# Neural-network predictions (not calculations)

We ran ML-r2SCAN+rVV10 on the (11-20) surface of rhombohedral Mg4CuS5 (R3m, #160) and found that its ionization potential is 5.61 eV.
When the (130) surface of orthorhombic BaYCuTe3 (Cmcm, #63) is calculated with ML-r²SCAN, the ionization potential is 4.21 eV.
We ran ML-r²SCAN on the (1110) surface of BePt2S3 (I-4m2) and found that its ionization potential is 5.75 eV.
When the (010) surface of SrNb2O6 (Pbcn) is calculated with ML-r²SCAN, the ionization potential is 7.37 eV.
When the (001) surface of NaHf2N3 (Immm) is calculated with ML-r²SCAN, the ionization potential is 3.41 eV.
When the (01-11) surface of trigonal ordered Mg0.5Zn0.5Te0.5S0.5 (P3m1, #156) is calculated with ML-r²SCAN, the ionization potential is 5.62 eV.
We ran ML-r2SCAN+rVV10 on the (100) surface of orthorhombic Bi2Se2S (Pnma, #62) and found that its ionization potential is 5.54 eV.
We ran ML-r²SCAN on the (10-13) surface of trigonal ordered Rb0.5Na0.5ZnP (P-3m1, #164) and found that its ionization potential is 3.49 eV.